# Values estimated by a neural network for known or invented materials (not simulated directly)

Crystal  Symmetry  System  Method  Remark  Result
Ca3Ag2Al  P4/mmm  Ca migration by the vacancy mechanism, path: the easiest  ML-r2SCAN on a learned potential's paths  -  diffusion barrier 0.5 eV
Be3Mn4Si3O12Se  P-43n  -  ML-HSE06+D3  -  estimated band-gap energy 4.8 eV
ZrO2–crystalline NbTaC2 interface, with 7 O/nm² at the interface  -  -  ML-r2SCAN  a learned potential made the glass  work of separation with slabs frozen at the interface geometry 2.9 J/m2
Hf12Ti6In4Si3Sn2  P-4, #81  -  ML-r2SCAN  -  estimated band-gap energy 0.0 eV
C17H15N3  P-1, #2  -  ML-HSE06  -  estimated band-gap energy 3.2 eV
ordered Al0.5In0.5Sb2S4(100) surface  P2_1/m, #11  from the bulk band edges  ML-HSE06  -  E_vac − E_VBM 5.7 eV
CdZnTe2(112) [zincblende (110)] deposited on BiOF(001)  -  -  ML-r2SCAN+rVV10  this method failed a lab check  work per unit area to separate the interface into two free surfaces 0.3 J/m2
trigonal Pr2O3(0001) covered by AlPO4(10-10)  -  -  ML-r2SCAN+rVV10 with HSE06 band edges  4f levels left out  barrier height for holes going from AlPO4 to Pr2O3 -3.3 eV